Surrogate-model predictions

compound	theory	remark	separation work [J/m²]
I4/mmm ZrAl3(101) on Pm-3m SrTl(110)	ML-r2SCAN+rVV10	-	1.8
α-Li3N(11-20) covered by hexagonal Pt2Si3(10-10)	ML-r2SCAN+rVV10	this method failed a lab check: work of separation	2.6
CrB-type TaB(111) covered by hexagonal MgB2(10-10)	ML-r2SCAN+rVV10	-	4.7
cubic Mo3Si(110) covered by face-centered cubic Ac(111)	ML-r2SCAN+rVV10	-	3
C2/m Nb6C5(11-1) on R-3c Zr3O(10-11)	ML-r2SCAN+rVV10	-	4
orthorhombic LaRh(001) covered by γ-Ni(110)	ML-r2SCAN+rVV10	-	3.3
rhombohedral Bi2Se3(0001) covered by hexagonal ScTe(10-10)	ML-r2SCAN+rVV10	this method failed a lab check: work of separation	0.3
P-3m1 CaMg2N2(0001) on I-42d CuBSe2(110)	ML-r2SCAN+rVV10	-	0.5
orthorhombic Ru5Si3(110) covered by tetragonal WSi2(110)	ML-r2SCAN+rVV10	-	4.8
rhombohedral Al2O3(0001) covered by tetragonal Mn2Au(110)	ML-r2SCAN+rVV10	this method failed a lab check: work of separation	1.5
trigonal Ag2F(01-11) covered by cubic HfW2(110)	ML-r2SCAN+rVV10	-	3
I41/amd YSi2(001) on Fd-3m MgCu2(110)	ML-r2SCAN+rVV10	-	2.7